Surrogate-model predictions

With ML-estimated r2SCAN+rVV10, we obtain for the Co2FeAl(111) [Fm-3m]/TiRu(110) [Pm-3m] interface a work of separation of 4.33 J/m².